These calculated values have been blurred a little, so none is exact.

The lowest energy found at a separation of 4.6 Å relative to the nearest-neighbor pair (charge state 0) that approximate r²SCAN assigns to a complex of a C-for-Si substitution and a Sn-for-Ge substitution (CSi–SnGe) in zinc-blende SiGe (ordered alloy) (remark: C_Si–Sn_Ge(0) can rearrange into a lower defect) is 0.33 eV.
With the approximate r2SCAN+rVV10 with HSE06 band edges functional, the band offset VBM(LiO) − VBM(Mg₂Si) for P63/mmc LiO(10-10) on Fm-3m Mg2Si(111) works out to -1.49 eV.
The predicted band offset CBM(SrZn₂As₂) − CBM(AlGaAs₂) for the trigonal SrZn₂As₂(10-11)/tetragonal AlGaAs₂(100) [zincblende (110)] heterojunction, using approximate r2SCAN+rVV10 with HSE06 band edges, is 0.13 eV.
In this work, the binding energy of the solute-vacancy pair (positive when bound) for vacancy-mediated Zn diffusion on the W sublattice in bcc tungsten at the approximate r²SCAN level is 0.38 eV.
According to approximate r2SCAN (VASP, on a learned potential's structure, mesh ang: 32), the segregation energy per defect for a Σ11(113) grain boundary in Rh with Si for its tight atom, in a 2-fold cell equals about -0.4 eV.
